Surrogate-model predictions

ML-estimated r²SCAN+rVV10 run on Im-3m Nb(111) on P63/mmc Dy(0001) finished: work of separation = 3.1 J m⁻²
ML-estimated r²SCAN+rVV10 run on tetragonal Fe₂B(101) on tetragonal MoO₂(001) finished: work of separation = 2.15 J m⁻²